Estimated by a model fitted to DFT

[ML-estimated r2SCAN+rVV10] P63/mmc MnAs(10-10) on Im-3m Mo(111): interface separation energy = 2.95 J m-2
[ML-estimated r2SCAN+rVV10] Pnnm NiSb2(010) on Pmc21 ScAlN2(100) [wurtzite (11-20)] (remark: this method failed a lab check: work of separation): interface separation energy = 0.89 J m-2
[ML-estimated r2SCAN+rVV10] Mg2Si(111) (Fm-3m) with a ZnS(0001)A (P63mc) [4H polytype] overlayer: interface separation energy = 0.54 J m-2
[ML-estimated r2SCAN+rVV10] MgSiAs2(001) (I-42d) with a BaAg5(10-10) (P6/mmm) overlayer (remark: this method failed a lab check: work of separation): interface separation energy = 1.49 J m-2
[ML-estimated r2SCAN+rVV10] CoAsS(010) (Pca21) with a Pb(100) (Fm-3m) overlayer (remark: this method failed a lab check: work of separation): interface separation energy = 0.77 J m-2
[ML-estimated r2SCAN+rVV10] I41md NbAs(001) on P43212 ZnP2(001) (remark: this method failed a lab check: work of separation): interface separation energy = 2.15 J m-2
[ML-estimated r2SCAN+rVV10] KTaO3(100) (Pm-3m) with a LaRh(010) (Cmcm) overlayer (remark: this method failed a lab check: work of separation): interface separation energy = 0.87 J m-2
[ML-estimated r2SCAN+rVV10] Hf3Al3C5(0001) (P63/mmc) with an AuSn4(001) (Ccce) overlayer: interface separation energy = 1.92 J m-2
[ML-estimated r2SCAN+rVV10] W2B(211) (I4/mcm) with an Ir(111) (Fm-3m) overlayer: interface separation energy = 5.79 J m-2
[ML-estimated r2SCAN+rVV10] Pm-3m LaZn(110) on I4/mmm NbGa3(001): interface separation energy = 2.44 J m-2
[ML-estimated r2SCAN+rVV10] I4/mmm TaNi2(001) on I41/amd CaCrO4(110) (remark: this method failed a lab check: work of separation): interface separation energy = 1.48 J m-2
[ML-estimated r2SCAN+rVV10] P6/mmm LaCu2(10-10) on P63mc ZnS(10-10) [4H polytype] (remark: this method failed a lab check: work of separation): interface separation energy = 1.64 J m-2